# Output of a DFT surrogate (not calculations)

With ML-r2SCAN+rVV10, we obtain for Be2In2S5 [P-3m1] (at 300 K) a LTC along the c-axis of 1.47 W/m·K.

With ML-r2SCAN+rVV10, we obtain for RbYSe2 [P63/mmc] (at 300 kelvin) a LTC along the c-axis of 2.49 W/m·K.

With ML-r2SCAN+rVV10, we obtain for ordered SiTe0.5S1.5 [Pm] (at 300 kelvin) a LTC along the c-axis of 1.95 W/m·K.

Calculations on Mn2FeNbO6 [P21/c] (at 300 kelvin) with ML-r2SCAN+U yield a LTC along the c-axis of 3.13 W/m·K.